Estimates, from a fitted model

Columns: ML-estimated direct gap [electronvolts]; ML-estimated Young's modulus [GPa]; ML-estimated melting temperature [K]; ML-estimated thermal conductivity [W/(cm K)]; ML-estimated bulk modulus B [gigapascals]
NdGaSe$_{3}$ [Pnma] | 1.96 70 1322 0.010 62
Eu$_{4}$GaSi$_{2}$Ag$_{2}$O$_{11}$ | 2.26 122 1651 0.025 120
CsBaBr$_{3}$ [Pnma] | 6.02 20.4 1014 0.0053 17
RbGd(MoO$_{4}$)$_{2}$ | 4.62 56 1349 0.024 51
ScSi$_{9}$N$_{13}$ | 5.47 300 2216 0.18 210
Co4O3 | 1.77 142 1573 0.073 170
Na2Tl4TeS2 | 1.14 26.1 791 0.0046 20
AgO$_{3}$ | 1.44 46.5 558 0.054 32
Sn$_{0.87}$In$_{0.13}$S | 1.31 46.3 967 0.0069 35
La$_{2}$S$_{2}$Te | 2.59 68 1855 0.019 56
Cu2Os2O7 | 0.25 185 1404 0.062 180
NaIn(CrS$_{3}$)$_{2}$ | 1.72 73 1280 0.017 60
Li$_{4}$TiSe$_{4}$ | 2.66 33.9 1084 0.019 26
LaCrN3 | 1.70 212 1870 0.075 170
TaPSe$_{4}$ | 1.31 39.2 1098 0.019 28
Ca$_{3.4}$Sr$_{0.6}$OCl$_{6}$ | 7.30 50.0 1092 0.013 41